Estimates, from a fitted model

Columns: ML-estimated work function [eV]; ML-estimated melting point T_m [K]; ML-estimated thermal conductivity [W/(m K)]; ML-estimated bulk modulus K [GPa]
elemental fluorine (F) 6.54, 78.0, 2.33, 4.01
Ir$_{0.92}$Os$_{0.08}$S$_{2}$ 5.17, 1621, 14.2, 138
Tb$_{10.45}$La$_{0.55}$H$_{5}$S$_{2}$ 2.99, 1414, 3.07, 64
Cr$_{0.02}$Mo$_{0.98}$C$_{1.007}$ 4.92, 2875, 71, 348
Zr$_{2}$BSe (P6$_{3}$/mmc, no. 194) 3.67, 2282, 20.1, 140
Au0.3Pt0.7 5.55, 1603, 53, 249
RbPr2AgS4 3.79, 1487, 1.25, 49.7
Y$_{4}$Te$_{7}$ 4.82, 1705, 10.7, 59
Li$_{0.5}$Zn$_{0.74}$Ga$_{0.5}$Ge$_{1.26}$N$_{3}$ 5.25, 1676, 11.2, 152
O$_{1.6888}$B$_{2.5332}$C 4.67, 1455, 57, 99
PbBi$_{1.62}$Sb$_{0.38}$Te$_{4}$ (R-3m, no. 166) 5.10, 879, 0.93, 38.9
AlGeTe 4.88, 1163, 10.4, 31.3
CuAsS2 4.99, 767, 1.79, 51
Nb$_{0.85}$Ta$_{0.15}$ 4.27, 2627, 43.3, 170
Mn$_{0.99}$Cr$_{0.01}$Bi$_{2}$O$_{4}$ 4.66, 1245, 1.89, 53
Hg$_{6}$Mg$_{3}$Ca 3.87, 797, 28.3, 48.7
Bi1.75Sb0.25Te1.3Se1.7 5.23, 916, 0.74, 42.9
SbB$_{4}$ 5.15, 1876, 63, 139
Fe$_{2}$BaN$_{2}$ 2.87, 1632, 4.79, 99
La$_{0.6}$Sr$_{0.4}$MnO$_{3}$ 4.68, 1977, 9.9, 150
V3C (Pm-3n) 4.07, 2196, 25.3, 220
VKSe$_{2}$ 3.42, 1324, 1.88, 43.1
CH6NPb0.01Sn0.99I3 4.72, 507, 1.07, 11.5
ZrS1.41Se0.59 5.30, 1560, 6.1, 38.0